A fitted model's guesses for materials that may not exist.

formula, space group, method, high-frequency relative permittivity
KV4O10F, Cmc21, ML-HSE, 3.90
orthorhombic LaGaWO6, #33, ML-r²SCAN, 4.76